## GaHf3Mg3Pd2 (P-62m, hexagonal)
ML-r2SCAN results
L*: 82.3